Machine-learning estimates, not calculations

| Compound | Space group | Case | Method | Remark | Result |
|---|---|---|---|---|---|
| HfZrO4 | Pc | Ba on Zr's site next to In on Zr's site, an ordered alloy | ML-estimated HSE06 | shallow levels aren't counted | donor level (+/0) above Ev 0.65 eV |
| α-quartz SiO2 | P3221 | Al replacing Si next to Se replacing O | ML-HSE06 | shallow levels aren't counted | triple donor level (3+/2+) above Ev 0.89 eV |
| cubic diamond (C) | - | Si substitutional next to the Cl interstitial | surrogate HSE06 | shallow levels aren't counted | donor level (+/0) above Ev 2.98 eV |
| beta-Ga2O3 | C2/m | Hf on Ga's site next to interstitial Cl | ML-estimated HSE06 | shallow levels aren't counted | double donor level (2+/+) above Ev 2.28 eV |
| rutile (TiO2) | - | Cu replacing Ti next to S replacing O | ML-predicted HSE06 | shallow levels aren't counted | transition level (7+/5+) above Ev 0.29 eV |
| zinc-blende ZnSe | F-43m | Ga on Se's site next to interstitial K | estimated HSE06 | shallow levels aren't counted | double donor level (2+/+) above Ev 0.26 eV |
| beta-Si3N4 | P63/m | La replacing Si next to the Fe interstitial | ML-estimated HSE06 | shallow levels aren't counted | donor level (+/0) above Ev 1.53 eV |
| ZnO | - | Mg replacing Zn next to the Co interstitial | estimated HSE06 | shallow levels aren't counted | triple donor level (3+/2+) above Ev 0.19 eV |